Properties predicted by machine learning for possibly hypothetical materials (not calculations).

We ran ML-r2SCAN meta-GGA on In2Be4Ir (space group Pbcm) and found that its plasmonic quality factor −ε_1/ε_2 at 633 nm is 0.1.

When the Sc-Zr-Al compound Sc₂ZrAl (space group I4/mmm) is calculated with ML-r2SCAN meta-GGA, the plasmonic quality factor −ε_1/ε_2 at 633 nm is 0.1.

When YRh2In (space group Amm2) is calculated with ML-r2SCAN meta-GGA, the plasmonic quality factor −ε_1/ε_2 at 633 nm is 0.2.

We ran ML-r2SCAN meta-GGA on the Ta-V-Mo compound Ta₂VMo₃ (space group P4/mmm) and found that its plasmonic quality factor −ε_1/ε_2 at 633 nm is 0.1.

We ran ML-r2SCAN meta-GGA on AgPt(PO₄)₂ (space group P1̄) and found that its plasmonic quality factor −ε_1/ε_2 at 633 nm is 0.0.

We ran ML-r2SCAN meta-GGA on the calcium platinum silicide Ca₃Pt₃Si (space group C2/m) and found that its plasmonic quality factor −ε_1/ε_2 at 633 nm is 0.2.

We ran ML-r2SCAN meta-GGA on the Pt-Zn-In compound PtZnIn (space group F4̄3m) and found that its plasmonic quality factor −ε_1/ε_2 at 633 nm is 2.7.

When the Pd-Ni-In compound Pd₂NiIn (space group I4/mmm) is calculated with ML-r2SCAN meta-GGA, the plasmonic quality factor −ε_1/ε_2 at 633 nm is 0.3.

We ran ML-r2SCAN meta-GGA on the zirconium molybdenum oxide Zr₂MoO (space group P4/mmm) and found that its plasmonic quality factor −ε_1/ε_2 at 633 nm is 0.0.

We ran ML-r2SCAN meta-GGA on Ir5In2Sn (space group Immm) and found that its plasmonic quality factor −ε_1/ε_2 at 633 nm is 0.1.

When the Ag-Co-Cu compound AgCoCu₆ (space group P4/mmm) is calculated with ML-r2SCAN meta-GGA, the plasmonic quality factor −ε_1/ε_2 at 633 nm is 0.9.

When the Np-Ga-Sn compound Np₆GaSn (space group P4/mmm) is calculated with ML-r2SCAN meta-GGA, the plasmonic quality factor −ε_1/ε_2 at 633 nm is 0.1.

We ran ML-r2SCAN meta-GGA on the Y-Al-Zn compound Y₂AlZn₃ (space group P3̄m1) and found that its plasmonic quality factor −ε_1/ε_2 at 633 nm is 0.1.

We ran ML-r2SCAN meta-GGA on SbGaAu (space group F4̄3m) and found that its plasmonic quality factor −ε_1/ε_2 at 633 nm is 0.5.

We ran ML-r2SCAN meta-GGA on SrZr2MgAg4 (space group R-3m) and found that its plasmonic quality factor −ε_1/ε_2 at 633 nm is 0.2.

We ran ML-r2SCAN meta-GGA on the Sc-Cu-Au compound Sc₂₅Cu₁₂Au₈ (space group I4̄) and found that its plasmonic quality factor −ε_1/ε_2 at 633 nm is 0.2.

We ran ML-r2SCAN meta-GGA on the Pu-Cu-Al compound Pu₈CuAl₂ (space group C2/m) and found that its plasmonic quality factor −ε_1/ε_2 at 633 nm is 0.2.

We ran ML-r2SCAN meta-GGA on the Mn-Au-Ba compound Mn₄AuBa (space group C2/c) and found that its plasmonic quality factor −ε_1/ε_2 at 633 nm is 0.1.

When the nickel germanide Ni₅Ge (space group P4/mmm) is calculated with ML-r2SCAN meta-GGA, the plasmonic quality factor −ε_1/ε_2 at 633 nm is 0.5.

We ran ML-r2SCAN meta-GGA on VZn₄CrSn₂IrPt₁₉ (space group Pmmm) and found that its plasmonic quality factor −ε_1/ε_2 at 633 nm is 0.2.

We ran ML-r2SCAN meta-GGA on the Pd-Zn-Bi compound Pd₅ZnBi (space group P4/mmm) and found that its plasmonic quality factor −ε_1/ε_2 at 633 nm is 0.4.

When ordered Ba₂.₅SrCa₀.₅Mg₄Sn₃ (space group P4/mmm) is calculated with ML-r2SCAN meta-GGA, the plasmonic quality factor −ε_1/ε_2 at 633 nm is 0.0.

When Hf4C2TiAs (space group P-6m2) is calculated with ML-r2SCAN meta-GGA, the plasmonic quality factor −ε_1/ε_2 at 633 nm is 0.0.

We ran ML-r2SCAN meta-GGA on the La-Cu-Ag-Pd compound La₆Cu₃AgPd₂ (space group P4̄3m) and found that its plasmonic quality factor −ε_1/ε_2 at 633 nm is 0.2.